Surrogate-model predictions

{"compound": "alpha-Al2O3", "system": "W_{Al}–Ga_{Al}", "method": "ML-estimated HSE06 hybrid DFT", "binding energy (positive if they attract) (Ga_Al(0) + W_Al(0) → Ga_Al–W_Al(0)) [eV]": -0.01}
{"compound": "beta-Si3N4", "system": "Fe_{i}–Si_{N}", "method": "estimated HSE06 hybrid DFT", "remark": "shallow levels aren't counted", "transition level above valence band (-1/-2) [eV]": 5.54}